| compound | symmetry | method | result |
|---|---|---|---|
| K2RhF5 | P4/mmm | ML-r²SCAN with spin–orbit coupling | valence spin splitting coefficient α 0.0000 eV Å |
| Ac2CoN2 (actinium cobalt nitride) | I4/mmm | ML-r²SCAN | sunlight absorbed by an opaque piece 66.7 % |
| Ca-In-Pt-Sn compound Ca2InPt4Sn3 | P-4m2 | ML-r²SCAN | reflectance (550 nm) 61.1 % |
| Pd3Ga | P4/mbm | ML-r²SCAN | resistivity times mean free path along best axis 12.7 ×10⁻¹⁶ Ω m² |